These calculated values have been blurred a little, so none is exact.

Evaluating the vacancy formation energy for vacancy-mediated vanadium diffusion on the tantalum sublattice in bcc Ta with approximate r²SCAN gives 2.5 eV.
Result for diffusion of the $\mathrm{Si_{Al}}$-$\mathrm{V_{Al}}$ complex in Al, approximate r²SCAN level, vacancy formation energy: 1.0 eV.
For the vacancy formation energy of diffusion of the $\mathrm{Ti_{Ag}}$-$\mathrm{V_{Ag}}$ complex in Ag, approximate r²SCAN yields about 1.4 eV.
With exchange and correlation described by approximate r²SCAN, the vacancy formation energy for vacancy-mediated vanadium diffusion on the nickel sublattice in Ni is 1.24 eV.
The vacancy formation energy that approximate r²SCAN assigns to diffusion of the $\mathrm{Re_{Rh}}$-$\mathrm{V_{Rh}}$ complex in Rh is 1.81 eV.
